# Output of a DFT surrogate (not simulated directly)

We ran ML-r2SCAN+rVV10 on TlV2Te4 (space group C2/m, #12) and found that its interband ε_2 at 0.75 eV is 14.8.